Estimated by a model fitted to DFT

ML-predicted DFT-HSE06 gives interstitial Be next to interstitial Cu in α-Al2O3 in R-3c a binding energy (positive if they attract) (Be_i(0) + Cu_i(-1) → Be_i–Cu_i(-1)) of 1.05 eV.